Output of a DFT surrogate for real and hypothetical materials.

Formula; Symmetry; Case; Functional; Remark; Result
LiZn2InSeS3; P2/m; -; ML-r²SCAN+rVV10; -; r2SCAN-BTE orientationally averaged lattice thermal conductivity at room temperature in the isotopically pure limit 8.3 W/mK
amorphous SiO2/HfO2 with a mixed-oxide dipole layer (50% Mg, 50% In); -; -; ML-r2SCAN meta-GGA; "a learned potential made the glass; this method failed a lab check; the HfO2 is largely crystalline"; threshold-voltage change (ΔV_TH) -0.264 V
NiY2SnO6; R3, #146; at a temperature of 300 K; ML-r²SCAN+U; -; κ_lat without phonon-isotope scattering 7.8 W/mK
MnFe5Co6; Immm, #71; (130) surface; ML-r2SCAN meta-GGA; -; WF 4.48 eV
amorphous Hf40Ta35Te25 oxide; -; -; ML-r²SCAN+rVV10; a learned potential made the glass; ΔE_form -2.84 eV per atom
junction between In0.5Ga0.5As0.875Sb0.125 and AlAsSb (50% Sb) on InAs0.5P0.5(001); -; -; ML-HSE06 + spin-orbit coupling; this method failed a lab check; band offset VBM(In0.5Ga0.5As0.875Sb0.125) − VBM(AlAs0.5Sb0.5) 0.22 eV
Fm-3m Cs2PtCl6(100) on R-3m NaN3(01-12); -; -; ML-r²SCAN+rVV10 with HSE06 band edges; -; band offset VBM(Cs2PtCl6) − VBM(NaN3) -0.63 eV
Ca3Al2P4; C2/c, #15; silicon replacing aluminum (Si_{Al}); ML-HSE06 hybrid DFT; further charges may be stable; (0/1-) acceptor level above the valence band 1.82 eV
HfMn3In5As2Pd2; Cmcm, #63; -; ML-r2SCAN meta-GGA; -; ħω_p 2.93 eV
SrCaLa5Al10Cu6Ru; P-3m1, #164; -; ML-r2SCAN meta-GGA; -; bulk modulus B_0 63 GPa
NiIr; P6/mmm; Ir and Ni on each other's sites, charge: 0; ML-r2SCAN meta-GGA; -; swap energy ΔE_swap for two nearby atoms 0.20 eV
Ca3CO; Imma, #74; vacancy on the calcium sublattice (V_{Ca}), optimal growth conditions for forming the defect; ML-r²SCAN with HSE06 band edges; further charges may be stable; defect formation enthalpy with the Fermi energy at midgap 1.81 eV